Rough figures, taken from calculations and perturbed at random.

For Sn for Si in plane 5 (site 4, with 4 Si as neighbours) at a contact of amorphous Ti0.33Si0.67 on Si, sample 4, the ΔSBH for electrons at the approximate r2SCAN (VASP, relaxed, cutoff ev: 450, force limit: 0.01, spin orbit: False) level of theory is 0.05 eV.
Modelling P for Si in plane 3 (site 1, with 4 Si as neighbours) at a contact of amorphous Ti0.33Si0.67 on Si, sample 2 with approximate r2SCAN (VASP, relaxed), one finds that the ΔSBH for electrons is about -0.48 eV.
Modelling Sn_Si in the film at the a-Ti0.50Si0.50/Si interface (sample 3, site 4, neighbors: 7 Ti, 3 Si) with approximate r2SCAN (VASP, relaxed), one finds that the ΔSBH for electrons is about 0.01 eV.
Next is a substitutional antimony impurity at the amorphous-Mo0.33Si0.67-on-Si contact (sample 1, atomic plane 1, Si site 2, first shell of 2 Mo and 3 Si), where approximate HSE06 with spin–orbit coupling puts the ΔSBH for electrons at 0.0 eV.
We consider a substitutional phosphorus impurity at the amorphous-Co0.50Si0.50-on-Si contact (sample 2, atomic plane 1, Si site 1, first shell of 1 Co and 3 Si), for which the approximate HSE06 with spin–orbit coupling ΔSBH for electrons is -0.22 eV.
Within the approximate HSE06 with spin–orbit coupling approximation, the ΔSBH for electrons for the boron dopant replacing silicon at site 2 of atomic plane 3 (coordinated by 4 Si) at the interface between silicon and amorphous Ti0.33Si0.67, sample 3 takes the value 0.84 eV.
What does approximate HSE06 (Ansatz, unrelaxed) give for the ΔSBH for electrons of the P-doped a-Ti0.50(Si,Ge)0.50/Si0.5Ge0.5 contact (wide sample 3, dopant on Si site 3 in plane 5, coordination: 1 Ge + 3 Si)? -0.56 eV.
The value we adopt for the approximate r2SCAN (VASP, relaxed) ΔSBH for electrons of B_Si in the film at the a-Ti0.50Si0.50/Si interface (sample 8, site 11, neighbors: 7 Ti, 2 Si) is about -0.14 eV.
Within approximate HSE06 (VASP, unrelaxed), the ΔSBH for electrons for Sb for Si in plane 4 (site 3, with 4 Si as neighbours) at a contact of amorphous Ni0.50Si0.50 on Si, sample 4 comes to -1.15 eV.
The short answer is that the approximate r2SCAN (VASP, unrelaxed, k points: 2) ΔSBH for electrons for Ga for Si in plane 2 (site 3, with 2 Ti and 4 Si as neighbours) at a contact of amorphous Ti0.50Si0.50 on Si, sample 14 is 0.15 eV.
Applied to As for Si in plane 4 (site 1, with 4 Si as neighbours) at a contact of amorphous Ti0.50Si0.50 on Si, wide sample 5, approximate r2SCAN (VASP, unrelaxed, k points: 3) gives the ΔSBH for electrons as -0.5 eV.
Approximate r2SCAN (VASP, relaxed) ΔSBH for electrons for the phosphorus dopant replacing silicon at site 1 of atomic plane 5 (coordinated by 4 Si) at the interface between silicon and amorphous Ti0.50Si0.50, sample 10: -0.56 eV.
Approximate r2SCAN (VASP, relaxed) puts the ΔSBH for electrons for B in a void of the film (site 3, with 1 Ti and 3 Si as neighbours) at a contact of amorphous Ti0.50Si0.50 on Si, sample 1 at 0.01 eV.
Note that the approximate r2SCAN (VASP, relaxed, k points: 6) ΔSBH for electrons for the arsenic dopant replacing silicon at site 1 of atomic plane 5 (coordinated by 4 Si) at the interface between silicon and amorphous Mo0.33Si0.67, sample 1 is -0.81 eV.
Method: approximate r2SCAN (VASP, relaxed); property: ΔSBH for electrons; structure: As for Si in plane 3 (site 4, with 4 Si as neighbours) at a contact of amorphous Ti0.50Si0.50 on Si, sample 17; value: -0.3 eV.
Going by approximate HSE06 with spin–orbit coupling, the ΔSBH for electrons for As for Ge in plane 1 (site 4, with 2 Ti, 2 Ge and 1 Si as neighbours) at a contact of amorphous Ti0.33(Si,Ge)0.67 on Si0.5Ge0.5, sample 2 should be about -0.30 eV.
Going by approximate r2SCAN (VASP, relaxed), the ΔSBH for electrons for a substitutional sulfur impurity at the amorphous-Ti0.50Si0.50-on-Si contact (sample 26, atomic plane 2, Si site 2, first shell of 1 Ti and 4 Si) should be about -0.11 eV.
